A fitted model's guesses for known or invented materials (not simulated directly).

| formula | space group | theory | remark | result |
|---|---|---|---|---|
| orthorhombic BaTiO3(100)/rhombohedral CdCN2(01-12) interface | - | ML-r2SCAN+rVV10 with HSE06 band edges | - | valence offset (film less substrate) -1.20 eV |
| LaFeSb3As2Se10 | P3 | ML-r2SCAN+rVV10 | - | formation energy -0.49 eV per atom |
| CuAlCr4Te8 | F-43m | ML-r2SCAN+rVV10 | without LO-TO splitting | highest zone-center phonon 298 cm⁻¹ |
| orthorhombic magnesium beryllium oxide (MgBeO2) | Pnma, #62 | ML-r²SCAN | - | mean lattice thermal conductivity with one isotope of each element at 300 K by the Boltzmann equation in r2SCAN 20.6 W/(m K) |